compound; symmetry; system; functional; remark; result
Na6HgTe4; P63mc; (10-10) surface; ML-r2SCAN+rVV10; -; ionization potential (IP) 4.08 eV
Nb5Co; Cmmm; -; ML-r²SCAN; -; plasma frequency ωp 4.77 eV
junction between In0.125Ga0.875As0.125Sb0.875 and InP1−xSbx (x = 0.3125) on a (001) InP substrate; -; -; ML-HSE06 + spin-orbit coupling; this method failed a lab check; conduction band offset ΔEc (positive if lower in In0.125Ga0.875As0.125Sb0.875) -0.44 eV
monolayer WSe2/amorphous B0.8Hf0.2O1.37N0.15 interface; -; -; ML-r2SCAN with hybrid band edges; "a learned potential made the glass; this method failed a lab check"; conduction-band offset ΔEc (B0.8Hf0.2O1.37N0.15 minus WSe2) 2.13 eV